Update: KAl5Cd4Te12 (potassium aluminum cadmium telluride) ML-estimated band gap is 2.51 electron volts.

Update: Br6Pb4Se0.6S0.4 ML-estimated band gap is 3.07 electron volts.

Update: Sn6Sb5As2I9O14 ML-estimated band gap is 2.89 electron volts.

Update: Se2Si0.05Ti0.95 ML-estimated band gap is 0.17 electron volts.